Y2Ba3Te2S4(0001) surface in #166, from the bulk band edges by ML-r2SCAN+rVV10 => ionization energy 5.88 eV